| crystal | space group | case | functional | remark | result |
|---|---|---|---|---|---|
| Rb(O2)F2 | P2/c | - | ML-r²SCAN+rVV10 | - | mean electron effective mass 11.7 electron masses |
| Ba3TeO6 | P21/c | (10-1) surface | ML-r²SCAN | - | surface energy 0.91 J/m² |
| BaMg₂P₂ | P-3m1 | barium interstitial | ML-HSE | further charges may be stable | transition level above valence band (+1/0) 1.79 eV |
| ordered YMg₁.₅Zn₄.₅Au₄ | Pm | - | ML-r²SCAN | - | bulk modulus 98 GPa |